compound; space group; functional; remark; result
TaPd₂ in contact with AlGaAs₂(110); -; ML-DFT-r2SCAN; -; interface energy 0.68 J/m²
K2SnCl6; Fm-3m; ML-r²SCAN and r²SCAN+rVV10; -; electronic permittivity 2.81
CuAu(101)/ZrN(110) interface; -; ML-r²SCAN+rVV10; this method failed a lab check; work of separation 2.70 J/m²
NaTaO3/PbSnO3 on LSAT(001); -; an ML model of a dielectric-dependent hybrid with spin–orbit coupling; this method failed a lab check; electron barrier from the first layer into the second -0.31 eV
In0.1875Al0.8125As/Al0.9375Ga0.0625As0.3125P0.6875 on In0.1875Al0.8125As(110); -; ML-HSE06 with spin–orbit coupling; this method failed a lab check; hole barrier from the first layer into the second 0.22 eV
non-crystalline GeSiTeS (atomic ratio Ge:Si:Te:S = 45:18:16:21); -; ML-r²SCAN+D3; a learned potential made the glass; estimated gap without tail states 1.28 eV
ZnSiO₃(100) [C2/c] covered by ZrAl₃(101) [I4/mmm]; -; ML-r²SCAN+rVV10 with HSE06 band edges; this method failed a lab check; electron barrier 1.10 eV
Zr2Ni2Zn; P-62m; ML-DFT-r2SCAN; -; shear modulus 47.2 GPa
non-crystalline Si₃₃.₁P₃.₇O₃₈.₅N₂₄.₆; -; ML-r²SCAN+rVV10; a learned potential made the glass; density 2.62 g/cm³
a-Hf₀.₆Y₀.₄O₁.₁N₀.₄₇ on a 4H-SiC substrate; -; ML-r²SCAN with hybrid band edges; "a learned potential made the glass; this method failed a lab check"; electron barrier 0.08 eV
GaAs0.0625P0.9375/GaAs on GaAs(001); -; ML-HSE06 with spin–orbit coupling; this method failed a lab check; electron barrier from the first layer into the second -0.04 eV
RbSrTaSe₄; C2/c, monoclinic; ML-r²SCAN+rVV10; -; shear modulus 8.5 GPa